Calculated results with some random noise added

gallium mononitride, F-Mn pair (F_N–Mn_Ga) / approximate HSE06 / (+/-) transition level above the valence band: 3.07 eV
ferroelectric orthorhombic hafnium(IV) oxide, F-Sr pair (F_O–Sr_Hf) / approximate HSE06 (remark: the host may rearrange around F_O–Sr_Hf(+2); the host may rearrange around F_O–Sr_Hf(+1)) / (2+/+) double donor level above the valence band: 0.34 eV
aluminium nitride, S-S pair (S_N–S_N) / approximate HSE06 / (2+/+) double donor level above the valence band: 4.91 eV
3C-carborundum (space group F-43m, No. 216), O-vacancy pair (O_C–Va_C) / approximate HSE06 / (2+/+) double donor level above the valence band: 0.91 eV
zircon (ZrSiO4), Al-Al pair (Al_Si–Al_Si) / approximate HSE06 (remark: Al_Si–Al_Si(+2) can rearrange into a lower defect; the host may rearrange around Al_Si–Al_Si(+2); the host may rearrange around Al_Si–Al_Si(+1)) / (2+/+) double donor level above the valence band: -0.39 eV
cubic Y2O3 (space group Ia-3), O vacancy / approximate HSE06 (remark: at or just beyond a band edge in HSE06) / (-/2-) double acceptor level above the valence band: 5.82 eV
2H-moly disulfide, C-Re pair (C_S–Re_Mo) / approximate HSE06 / (0/-) acceptor level above the valence band: 0.52 eV
rhombohedral LaAlO3 (space group R-3c), N on O's site next to interstitial H / approximate HSE06 / (5+/4+) transition level above the valence band: 0.53 eV
sinoite (disilicon dinitride oxide), Al-vacancy pair (Al_Si–Va_O) / approximate HSE06 (remark: at or just beyond a band edge in HSE06) / (-/2-) double acceptor level above the valence band: 6.51 eV
magnesium monoxide, B-Ga pair (B_Mg–Ga_Mg) / approximate HSE06 (remark: B_Mg–Ga_Mg(-2) has rearranged away from the named sites; B_Mg–Ga_Mg(-3) has rearranged away from the named sites; the host may rearrange around B_Mg–Ga_Mg(-3); some electrons of B_Mg–Ga_Mg(-3) may be the host's own) / (2-/3-) triple acceptor level above the valence band: 6.26 eV
sapphire (aluminum(III) oxide), Ca-F pair (Ca_Al–F_O) / approximate HSE06 / (+/0) donor level above the valence band: 0.74 eV
monoclinic ZrO2 (space group P21/c), Sr on Zr's site next to interstitial F / approximate HSE06 (remark: Sr_Zr–F_i(0) can rearrange into a lower defect; the host may rearrange around Sr_Zr–F_i(0); Sr_Zr–F_i(-1) can rearrange into a lower defect; the host may rearrange around Sr_Zr–F_i(-1); Sr_Zr–F_i can rearrange into a lower defect) / (0/-) acceptor level above the valence band: 0.8 eV